Estimates from a network trained on simulations for real and hypothetical materials (not simulated directly)

| Compound | Space group | Theory | Energy harvesting figure of merit in the optimum orientation [GPa] |
|---|---|---|---|
| LiSbTe2 | Cc | ML-DFT-r2SCAN | 2.43 |
| monoclinic Bi12Pr2Te10Se2O9 | Cm | ML-r2SCAN+rVV10 and r2SCAN | 1.83 |
| Rb5Nd4Si4O16F | I-4 | ML-DFT-r2SCAN | 0.23 |
| FeGe4P4 | P1 | ML-DFT-r2SCAN | 0.43 |
| Be4MoO7 | F-43m | ML-DFT-r2SCAN | 1.23 |
| triclinic CdCu2SiTeS3 | P1 | ML-r2SCAN and HSE06 | 0.96 |
| rhombohedral Au3SbS3 | R3c | ML-DFT-r2SCAN | 0.00 |
| tetragonal W2Ag11NbS14 | I-42m | ML-r2SCAN+rVV10 and r2SCAN | 0.15 |
| triclinic Lu7LaRa8O20 | P1 | ML-DFT-r2SCAN | 0.40 |
| Cd7NiTe6Se2 | R3 | ML-r2SCAN+rVV10 and r2SCAN | 0.26 |
| monoclinic Mo2Bi6CdNb2O21 | P21 | ML-DFT-r2SCAN | 1.12 |
| monoclinic ordered AgAlTe1.5S0.5 | C2 | ML-r2SCAN+rVV10 and r2SCAN | 0.65 |
| orthorhombic CuCdSe2 | Pna21 | ML-DFT-r2SCAN | 0.93 |
| Ag5AlF8 | I-4 | ML-DFT-r2SCAN | 4.07 |
| triclinic ordered MgTe0.2Se0.6S0.2 | P1 | ML-r2SCAN and HSE06 | 1.31 |
| monoclinic ordered MnSiAs0.5P1.5 | C2 | ML-DFT-r2SCAN | 0.45 |